Calculated results with some random noise added

crystal  case  functional  remark  result
silicon  Al_Si-In_Si pair  approximate HSE06  -  pair binding energy at total charge -2 -0.66 eV
monoclinic HfO2  nearest-neighbor pair of Sn at a Hf site and a S atom occupying an O site  approximate HSE06  a level of S_O–Sn_Hf may be missing  +2/0 thermodynamic level (from VBM) 1.01 eV